Rough figures, taken from calculations and perturbed at random

3C-SiC, Al on Si's site next to O on C's site by approximate HSE06 (remark: Al_Si(0) may not be converged) => binding energy, neutral complex from neutral partners 3.5 eV
HfZrO4 (Pc), Sr-on-Hf substitution directly beside a single Sr atom replacing Hf, an ordered alloy by approximate HSE06 (remark: the host may rearrange around Sr_Hf–Sr_Hf(0)) => complex binding energy for total charge 0 0.97 eV
α-quartz SiO2 (P3221), nearest-neighbor pair of N at an O site and Mg at a Si site by approximate HSE06 (remark: Mg_Si–N_O can rearrange into a lower defect; the host may rearrange around Mg_Si(0)) => E_B (neutral) 2.97 eV
m-HfO2, single Ba atom replacing Hf with a single Ba atom replacing Hf as its nearest neighbour by approximate HSE06 (remark: Ba_Hf–Ba_Hf(-2) has rearranged away from the named sites; the host may rearrange around Ba_Hf(0)) => pair binding energy at total charge -2 1.2 eV
α-Al2O3, 1NN complex of one Ti atom in place of a host Al atom with La substituting for Al by approximate HSE06 => Fermi-level-dependent binding energy at the conduction band's bottom 0.44 eV
beta-Ga2O3, Mg on the Ga sublattice with a single Ga vacancy as its nearest neighbour by approximate HSE06 (remark: Mg_Ga–v_Ga(-3) may not be converged; Mg_Ga–v_Ga can rearrange into a lower defect; the host may rearrange around v_Ga(-2); v_Ga can rearrange into a lower defect) => binding energy (positive if they attract) (Mg_Ga(-1) + v_Ga(-2) → Mg_Ga–v_Ga(-3)) -0.06 eV
wurtzite GaN (P63mc), C on Ga's site next to In on Ga's site by approximate HSE06 => binding energy (positive if they attract) (C_Ga(+1) + In_Ga(0) + e⁻ → C_Ga–In_Ga(0)) 0.36 eV
bixbyite Y2O3, Zr_Y substitutional defect adjacent to Ge occupying one Y site by approximate HSE06 => charge-neutral pair binding energy 3.15 eV
bixbyite In2O3 (Ia-3), Zn_In-F_i complex by approximate HSE06 (remark: Zn_In–F_i(+1) can rearrange into a lower defect; Zn_In–F_i can rearrange into a lower defect; the host may rearrange around Zn_In(+1); F_i can rearrange into a lower defect) => binding energy of the +1 complex 0.3 eV
diamond-cubic Ge (Fd-3m), P on the Ge site next to Si replacing a Ge atom by approximate HSE06 => neutral binding energy -0.77 eV
bulk 2H-WS2, complex of Ta in place of one W atom and a W vacancy by approximate HSE06 => reaction energy gain for Ta_W(-1) + v_W(-1) → Ta_W–v_W(-2) -0.14 eV
zircon-type HfSiO4, Ti_Hf substitution next to an extra, interstitial H atom by approximate HSE06 => binding energy associated with Ti_Hf(-1) + H_i(-1) → Ti_Hf–H_i(-2) -0.33 eV
2H-MoS2 (P63/mmc), F_S-V_S complex by approximate HSE06 => charge-neutral pair binding energy 0.61 eV
silicon, Au_Si substitutional defect paired with an interstitial C atom at nearest-neighbour distance by approximate HSE06 (remark: Au_Si–C_i can rearrange into a lower defect) => binding energy, neutral complex from neutral partners 1.34 eV
zinc-blende GaP, S on the P sublattice and substitutional Te on the P site side by side by approximate HSE06 (remark: the host may rearrange around S_P–Te_P(0)) => binding energy (positive if they attract) (Fermi level at the conduction band's bottom) 1.37 eV
diamond, N_C-V_C complex by approximate HSE06 => fixed-charge binding energy for N_C(+1) + v_C(0) → N_C–v_C(+1) 1.82 eV
baddeleyite (ZrO2), Sc on Zr's site next to Ta on Zr's site by approximate HSE06 (remark: the host may rearrange around Sc_Zr(+1)) => pair binding energy for a Fermi level at the host's own trapped hole's level -0.05 eV
cubic ZnS, H at an interstitial site next to the Ag-on-Zn substitution by approximate HSE06 => binding energy (positive if they attract) (Ag_Zn(0) + H_i(+1) → Ag_Zn–H_i(+1)) 0.23 eV
rutile SnO2 (P42/mnm), indium on the tin site beside aluminum replacing a tin atom by approximate HSE06 => complex binding energy with E_F at the conduction band's bottom -0.49 eV
crystalline InGaZnO4, with Ga and Zn ordered in rows, Li on the Zn site paired with Mg on the Zn site by approximate HSE06 => Fermi-level-dependent binding energy at mid-gap -0.37 eV
cubic InP (F-43m), P on In's site next to a vacancy of In by approximate HSE06 (remark: P_In–v_In can rearrange into a lower defect; v_In(0) can rearrange into a lower defect; the host may rearrange around v_In(0); v_In can rearrange into a lower defect) => binding energy (positive if they attract) (between neutral defects) 2.67 eV
wurtzite ZnO, In_Zn-Sn_Zn pair by approximate HSE06 => binding energy (positive if they attract) (In_Zn(+1) + Sn_Zn(+1) → In_Zn–Sn_Zn(+2)) -0.42 eV
beta-Si3N4, N vacancy beside a C_Si substitution by approximate HSE06 (remark: C_Si–v_N can rearrange into a lower defect) => binding energy of the neutral pair 3.01 eV
bulk hexagonal BN, one N atom in place of a host B atom and Al occupying one B site on neighbouring sites by approximate HSE06 => binding energy (positive if they attract) (Al_B(0) + N_B(0) → Al_B–N_B(0)) 0.44 eV